ML-HSE06 predicts that antisite Sr on the Sn sublattice in monoclinic Sr16Sn7PoO32 (P2/m, #10) (remark: further charges may be stable) has a (0/-1) CTL above the VBM of 0.29 eV.

ML-HSE06 gives Si on V's site in Zn2V2O7 (C2/c) (remark: further charges may be stable) a (0/-1) CTL above the VBM of 0.98 eV.

ML-r²SCAN with HSE06 band edges gives an O-site vacancy in monoclinic ScIn5Al6O18 (Cm, #8) (remark: further charges may be stable) a (0/-1) CTL above the VBM of 4.38 eV.

ML-r²SCAN+rVV10 with HSE06 band edges predicts that a Na-site vacancy in tetragonal NaDyS2 (I4122, #98) (remark: further charges may be stable; 4f levels left out) has a (0/-1) CTL above the VBM of 0.39 eV.

ML-r²SCAN+rVV10 with HSE06 band edges predicts that a Se dopant on a P site in tetragonal BaTiNiP2 (I-4m2, #119) (remark: further charges may be stable) has a (0/-1) CTL above the VBM of 0.83 eV.

ML-HSE06 gives a Cs interstitial in tetragonal CsLaTa2O7 (P4/mmm, #123) (remark: further charges may be stable) a (0/-1) CTL above the VBM of 4.04 eV.

ML-r²SCAN with HSE06 band edges predicts that a N dopant on a Si site in tetragonal ZnSiP2 (I-42d, #122) (remark: further charges may be stable) has a (0/-1) CTL above the VBM of 1.38 eV.

ML-HSE06 predicts that P on Cr's site in CrO3 (Ama2) (remark: further charges may be stable) has a (0/-1) CTL above the VBM of 2.31 eV.

ML-r²SCAN with HSE06 band edges gives Re on O's site in LiCl·H2O (Cmcm) (remark: further charges may be stable) a (0/-1) CTL above the VBM of 4.54 eV.

ML-r²SCAN with HSE06 band edges predicts that a Rh dopant on a Cd site in tetragonal ordered Cd0.2Zn0.8Se (I-4m2, #119) (remark: further charges may be stable) has a (0/-1) CTL above the VBM of 1.76 eV.

ML-r²SCAN with HSE06 band edges predicts that Al vacancy in FeGa2Al (P42nm) (remark: further charges may be stable) has a (0/-1) CTL above the VBM of 0.31 eV.

ML-DD-RSH-CAM predicts that a Li dopant on a Mg site in orthorhombic MgZn2S3 (Imm2, #44) (remark: further charges may be stable) has a (0/-1) CTL above the VBM of 0.88 eV.

ML-r²SCAN+rVV10 with HSE06 band edges gives antisite P on the Al sublattice in cubic In24Al7SbP32 (P-43m, #215) (remark: further charges may be stable) a (0/-1) CTL above the VBM of 1.25 eV.

ML-HSE06 gives a La dopant on a Mg site in orthorhombic SrMg2MoN4 (Pmn21, #31) (remark: further charges may be stable) a (0/-1) CTL above the VBM of 3.54 eV.

ML-HSE06 predicts that a Sn dopant on a Bi site in rhombohedral BiScTe3 (R3m, #160) (remark: further charges may be stable) has a (0/-1) CTL above the VBM of 0.02 eV.

ML-HSE06 gives F on S's site in Mg4HgS5 (Cmc21) (remark: further charges may be stable) a (0/-1) CTL above the VBM of 2.44 eV.

ML-HSE06 gives a Pd-site vacancy in triclinic C6H16Cl4N2O4Pd (P-1, #2) (remark: further charges may be stable) a (0/-1) CTL above the VBM of 1.35 eV.

ML-r²SCAN+rVV10 with HSE06 band edges predicts that a Nb dopant on a W site in hexagonal W7HfS16 (P-6m2, #187) (remark: further charges may be stable) has a (0/-1) CTL above the VBM of 0.07 eV.

ML-r²SCAN with HSE06 band edges gives an Ag-site vacancy in monoclinic AgAlSeS (Cc, #9) (remark: further charges may be stable) a (0/-1) CTL above the VBM of 0.26 eV.

ML-HSE06 predicts that antisite N on the B sublattice in tetragonal Sr2MgBN3 (P4/mmm, #123) (remark: further charges may be stable) has a (0/-1) CTL above the VBM of 1.52 eV.

ML-r²SCAN with HSE06 band edges predicts that K on Ba's site in Ba3W2O9 (R-3c) (remark: further charges may be stable) has a (0/-1) CTL above the VBM of 1.07 eV.

ML-HSE06 gives a Se dopant on an O site in orthorhombic Y2W3O12 (Pbcn, #60) (remark: further charges may be stable) a (0/-1) CTL above the VBM of 5.61 eV.

ML-HSE06 predicts that Rh vacancy in LiSrRhH6 (F-43m) (remark: further charges may be stable) has a (0/-1) CTL above the VBM of 3.46 eV.

ML-r²SCAN with HSE06 band edges gives Li on Ca's site in CaGa2S4 (Fddd) (remark: further charges may be stable) a (0/-1) CTL above the VBM of 0.56 eV.

ML-HSE06 gives a F dopant on a S site in trigonal Zn2Al2S5 (P31c, #159) (remark: further charges may be stable) a (0/-1) CTL above the VBM of 1.86 eV.

ML-HSE06 gives Bi on S's site in IrS2 (Pnma) (remark: further charges may be stable) a (0/-1) CTL above the VBM of 0.09 eV.

ML-DD-RSH-CAM gives an O-site vacancy in monoclinic Ca3ZrSi2O9 (P21/c, #14) (remark: further charges may be stable) a (0/-1) CTL above the VBM of 7.28 eV.

ML-r²SCAN+rVV10 with HSE06 band edges predicts that a Co dopant on an Al site in rhombohedral CdAlSbTe (R3m, #160) (remark: further charges may be stable) has a (0/-1) CTL above the VBM of 0.38 eV.

ML-HSE06 gives a N dopant on a Se site in orthorhombic KCo5Sb2Se11 (Pbcm, #57) (remark: further charges may be stable) a (0/-1) CTL above the VBM of 0.32 eV.

ML-r²SCAN with HSE06 band edges gives N on O's site in Zn2MoO4(TeO3) (P21) (remark: further charges may be stable) a (0/-1) CTL above the VBM of 1.69 eV.

ML-r²SCAN with HSE06 band edges predicts that a Sc-site vacancy in orthorhombic BaCuScS3 (Cmcm, #63) (remark: further charges may be stable) has a (0/-1) CTL above the VBM of 0.14 eV.

ML-r²SCAN with HSE06 band edges predicts that a P interstitial in hexagonal InP (P63mc, #186) (remark: further charges may be stable) has a (0/-1) CTL above the VBM of 1.14 eV.